Machine-learning estimates, not calculations

* θ-Al2O3, diffusion of interstitial W, neutral charge state: ML-predicted r2SCAN migration barrier 0.8 eV
* Ga2O3 (C2/m), C migration by the interstitial mechanism, β-phase, charge -2: ML-estimated HSE06 migration barrier 1.54 eV
* diamond-cubic Si, diffusion of interstitial Sb, 1- charge state: estimated r2SCAN migration barrier 0.83 eV
* 4H-SiC, diffusion of C-site O via C vacancies, 1- charge state: ML-r2SCAN migration barrier 3.47 eV
* ordered ferroelectric Hf0.5Zr0.5O2, diffusion of interstitial As, 3+ charge state: surrogate r2SCAN migration barrier 1.93 eV
* fcc Pt, diffusion of Pt-site Zn via Pt vacancies: ML-predicted r2SCAN migration barrier 1.33 eV
* cuprite Cu2O, diffusion of interstitial Ti, 4+ charge state: ML-r2SCAN migration barrier 0.85 eV
* α-quartz GeO2, diffusion of O-site C via O vacancies, 2- charge state: surrogate HSE06 migration barrier 3.62 eV
* tetragonal SnO, diffusion of O-site Te via O vacancies, 2+ charge state: ML-r2SCAN migration barrier 1.92 eV
* diamond-cubic Ge, diffusion of interstitial Ga, 3+ charge state: ML-r2SCAN migration barrier 0.79 eV
* monoclinic ZrO2, diffusion of interstitial Fe, 2+ charge state: estimated HSE06 migration barrier 3.03 eV
* bixbyite Y2O3, diffusion of interstitial vanadium, 1+ charge state: surrogate r2SCAN migration barrier 1.83 eV
* zinc-blende ZnTe, diffusion of Zn-site La via Zn vacancies, 1- charge state: ML-predicted r2SCAN migration barrier 1.61 eV
* rock-salt MgO, diffusion of interstitial Co, 2+ charge state: ML-predicted HSE06 migration barrier 0.58 eV
* BeO (P63mc), Y migration by the interstitial mechanism, wurtzite, charge +3: ML-estimated HSE06 migration barrier 2.01 eV
* Ni (Fm-3m), As migration by the vacancy mechanism, fcc, on Ni's site, paired with a vacancy of Ni: ML-predicted r2SCAN migration barrier 1.21 eV
* zircon-type HfSiO4, diffusion of interstitial S, neutral charge state: surrogate r2SCAN migration barrier 0.52 eV
* diamond-cubic C, diffusion of C-site Ba via C vacancies, 2+ charge state: ML-estimated HSE06 migration barrier 9.07 eV
* LaAlO3 (R-3c), Pt migration by the interstitial mechanism, rhombohedral, charge +2: ML-predicted HSE06 migration barrier 2.35 eV
* rhombohedral YOF, diffusion of interstitial S, 2+ charge state: ML-predicted r2SCAN migration barrier 1.48 eV
* wurtzite AlN, diffusion of interstitial P, 3+ charge state: ML-estimated r2SCAN migration barrier 1.59 eV
* TiSi2 (Fddd), La migration by the vacancy mechanism, C54, on Ti's site, paired with a vacancy of Ti: estimated r2SCAN migration barrier 3.95 eV
* rutile TiO2, diffusion of interstitial I, 3+ charge state: surrogate HSE06 migration barrier 1.5 eV
* rock-salt TiC, diffusion of C-site Ca via C vacancies: ML-r2SCAN migration barrier 4.87 eV
* SiGe (F-43m), Co migration by the interstitial mechanism, ordered zinc-blende, charge +1: ML-predicted r2SCAN migration barrier 0.56 eV
* InP (F-43m), vanadium migration by the interstitial mechanism, zinc-blende, charge +1: ML-predicted r2SCAN migration barrier 1.04 eV
* zinc-blende BAs, diffusion of interstitial Pt, 1+ charge state: ML-r2SCAN migration barrier 1.17 eV
* zinc-blende CdTe, diffusion of interstitial Mn, 2+ charge state: ML-predicted HSE06 migration barrier 0.59 eV
* bixbyite In2O3, diffusion of interstitial Mo, 3+ charge state: ML-r2SCAN migration barrier 1.64 eV
* hexagonal BN, diffusion of interstitial Bi, 1- charge state: estimated r2SCAN migration barrier 0.34 eV
* ZnS (F-43m), Al migration by the vacancy mechanism, zinc-blende, on Zn's site, paired with a vacancy of Zn, charge -1: ML-r2SCAN migration barrier 1.63 eV
* GaP (F-43m), O migration by the vacancy mechanism, zinc-blende, on P's site, paired with a vacancy of P, charge +2: ML-estimated HSE06 migration barrier 2.77 eV